Estimated by a model fitted to DFT

| Crystal | Method | Remark | Result |
|---|---|---|---|
| Pm$\bar{3}$m NiAl(111) grown on I$\bar{4}$2d CuGaS$_{2}$(110) | ML-predicted r2SCAN+rVV10 | this method failed a lab check: work of separation | interface separation energy 1.73 J/m² |
| Ni(001) on VSi2(0001) (C40 structure) | ML-predicted r2SCAN+rVV10 | this method has passed no lab check, and failed one on pairs that react | work of interfacial separation per unit area 4.92 J/m² |
| P2$_{1}$3 PdGa(111) grown on Pm$\bar{3}$m LaPb$_{3}$(100) | ML-predicted r2SCAN+rVV10 | - | interface separation energy 2.26 J/m² |
| I4$_{1}$/amd Sn(100) grown on I$\bar{4}$2m Cu$_{2}$HgSiTe$_{4}$(103) | ML-predicted r2SCAN+rVV10 | this method failed a lab check: work of separation | interface separation energy 0.65 J/m² |
| Fdd2 Ba$_{3}$P$_{4}$(010) grown on Fm$\bar{3}$m BaS(100) | ML-predicted r2SCAN+rVV10 | - | interface separation energy 0.47 J/m² |
| Fm$\bar{3}$m Fe$_{3}$Al(100) grown on F$\bar{4}$3m ScPdSb(100) | ML-predicted r2SCAN+rVV10 | this method failed a lab check: work of separation | interface separation energy 2.52 J/m² |
| P6$_{3}$/mmc Cd(0001) grown on P6$_{3}$/mmc BN(0001) | ML-predicted r2SCAN+rVV10 | this method failed a lab check: work of separation | interface separation energy 0.35 J/m² |
| P2$_{1}$/m ZrS$_{3}$(001) grown on Pna2$_{1}$ CdP$_{2}$(100) | ML-predicted r2SCAN+rVV10 | - | interface separation energy 0.39 J/m² |
| Fm$\bar{3}$m Pd(111) grown on Pnma InSbS$_{3}$(001) | ML-predicted r2SCAN+rVV10 | this method failed a lab check: work of separation | interface separation energy 1.69 J/m² |
| Pbcn Mo2C(010) on Im-3m Cr(110) | ML-predicted r2SCAN+rVV10 | - | interface separation energy 4.26 J/m² |
| P4/mmm MnGa(001) grown on P6$_{3}$/mmc CuAlO$_{2}$(10$\bar{1}$0) | ML-predicted r2SCAN+rVV10 | this method failed a lab check: work of separation | interface separation energy 1.94 J/m² |
| P6$_{3}$/mmc Na$_{3}$As(0001) grown on I$\bar{4}$2d CaGeN$_{2}$(110) | ML-predicted r2SCAN+rVV10 | - | interface separation energy 0.57 J/m² |